Surrogate-model predictions

1. Pm-3m SmRh(110) on Fd-3m YNi2(110): estimated r²SCAN+rVV10 ideal work of separation 3.15 J/m2
2. TiSi$_2$(111) [Fddd] on CaO(100) [Fm$\bar{3}$m]: estimated r²SCAN+rVV10 (remark: this method failed a lab check: work of separation) ideal work of separation 0.77 J/m2
3. W$_5$Si$_3$(100) [I4/mcm] on ScTaO$_4$(010) [P2/c]: estimated r²SCAN+rVV10 (remark: this method failed a lab check: work of separation) ideal work of separation 1.58 J/m2
4. Ta$_3$AlC$_2$(0001) [P6$_3$/mmc] on FePt(001) [P4/mmm]: estimated r²SCAN+rVV10 ideal work of separation 5.99 J/m2
5. CoB(001) [Pnma] on Hf(10$\bar{1}$0) [P6$_3$/mmc]: estimated r²SCAN+rVV10 ideal work of separation 6.49 J/m2
6. interface between Ti(0001) and TaN(10$\bar{1}$1) (ε-TaN type): estimated r²SCAN+rVV10 (remark: this method has passed no lab check, and failed one on pairs that react) ideal work of separation 4.74 J/m2
7. Sb(0001) [R$\bar{3}$m] on Hf$_5$Te$_4$(110) [I4/m]: estimated r²SCAN+rVV10 ideal work of separation 0.55 J/m2
8. Fm-3m SnTe(111) on Fm-3m Na2S(111): estimated r²SCAN+rVV10 ideal work of separation 0.42 J/m2
9. SnF$_3$(110) [Fm$\bar{3}$m] on CdS(110) [F$\bar{4}$3m]: estimated r²SCAN+rVV10 ideal work of separation 0.34 J/m2
10. Co$_2$MnGa(111) [Fm$\bar{3}$m] on Gd$_2$BiO$_2$(101) [I4/mmm]: estimated r²SCAN+rVV10 ideal work of separation 2.25 J/m2
11. P213 PtAl(100) on Fm-3m Ni(100): estimated r²SCAN+rVV10 ideal work of separation 3.93 J/m2
12. CrO$_2$(110) [P4$_2$/mnm] on Sb(0001) [R$\bar{3}$m]: estimated r²SCAN+rVV10 ideal work of separation 1.02 J/m2
13. Au(111) [Fm$\bar{3}$m] on Ta$_6$S(10$\bar{1}$) [C2/c]: estimated r²SCAN+rVV10 ideal work of separation 3.37 J/m2
14. Ti$_3$Se$_4$(10$\bar{1}$0) [P6$_3$/m] on SrHg(110) [Pm$\bar{3}$m]: estimated r²SCAN+rVV10 ideal work of separation 1.24 J/m2
15. NbGe$_2$(10$\bar{1}$0) [P6$_2$22] on Ni$_3$Sn$_4$(20$\bar{1}$) [C2/m]: estimated r²SCAN+rVV10 ideal work of separation 2.4 J/m2
16. CdCN$_2$(01$\bar{1}$2) [R$\bar{3}$m] on Ge$_2$ON$_2$(110) [Cmc2$_1$]: estimated r²SCAN+rVV10 ideal work of separation 1.34 J/m2
17. Ni$_2$Ge(100) [Pnma] on Hf$_3$Te$_2$(001) [I4/mmm]: estimated r²SCAN+rVV10 ideal work of separation 1.05 J/m2
18. BaCO$_3$(001) [Pnma] on ZrO$_2$(101) [P4$_2$/nmc]: estimated r²SCAN+rVV10 ideal work of separation 0.52 J/m2
19. SiTe$_2$(01$\bar{1}$1) [P$\bar{3}$m1] on In(001) [I4/mmm]: estimated r²SCAN+rVV10 ideal work of separation 0.55 J/m2
20. MgBe$_2$N$_2$(10$\bar{1}$1) [P$\bar{3}$m1] on C(100) [Fd$\bar{3}$m]: estimated r²SCAN+rVV10 ideal work of separation 2.11 J/m2
21. Ag(111) [Fm$\bar{3}$m] on YGe(001) [Cmcm]: estimated r²SCAN+rVV10 ideal work of separation 1.65 J/m2
22. Ru$_5$Si$_3$(110) [Pbam] on MnTe(0001) [P6$_3$/mmc]: estimated r²SCAN+rVV10 (remark: this method failed a lab check: work of separation) ideal work of separation 1.96 J/m2
23. ZrRh$_3$(100) [Pm$\bar{3}$m] on GaN(10$\bar{1}$0) [P6$_3$mc]: estimated r²SCAN+rVV10 (remark: this method failed a lab check: work of separation) ideal work of separation 2.94 J/m2
24. PtSe$_2$(0001) [P$\bar{3}$m1] on RbHgF$_3$(100) [Pm$\bar{3}$m]: estimated r²SCAN+rVV10 (remark: this method failed a lab check: work of separation) ideal work of separation 0.49 J/m2
25. Pm-3m LuMg(100) on P-3m1 MgCl2(0001): estimated r²SCAN+rVV10 (remark: this method failed a lab check: work of separation) ideal work of separation 0.28 J/m2
26. Im-3m Nb(110) on P6222 TaGe2(10-11): estimated r²SCAN+rVV10 ideal work of separation 3.63 J/m2
27. interface between Be(0001) and scheelite-type LiYF$_4$(112): estimated r²SCAN+rVV10 (remark: this method failed a lab check: a work of adhesion's change between two substrates) ideal work of separation 0.61 J/m2
28. Sr$_2$ZnN$_2$(001) [I4/mmm] on CaTe(100) [Fm$\bar{3}$m]: estimated r²SCAN+rVV10 ideal work of separation 0.54 J/m2
29. Pt$_2$Si$_3$(0001) [P6$_3$/mmc] on RuSi(100) [P2$_1$3]: estimated r²SCAN+rVV10 (remark: this method failed a lab check: work of separation) ideal work of separation 3.16 J/m2
30. Ti$_2$GaC(0001) [P6$_3$/mmc] on Zr$_2$N$_2$S(0001) [P6$_3$/mmc]: estimated r²SCAN+rVV10 (remark: this method failed a lab check: work of separation) ideal work of separation 3.74 J/m2
31. P63/mmc Hf(10-10) on Pmn21 Cu3PSe4(110): estimated r²SCAN+rVV10 (remark: this method failed a lab check: work of separation) ideal work of separation 3.37 J/m2
32. Fm-3m ZrN(100) on I4/mmm Ca4P2O(001): estimated r²SCAN+rVV10 (remark: this method failed a lab check: work of separation) ideal work of separation 0.91 J/m2